Task: estimate the ML-r2SCAN with HSE06 band edges result for the TiCu/InGaP$_{2}$(001) contact (remark: this method failed a lab check).
Answer: barrier height Φ$_{Bn}$ 0.7 eV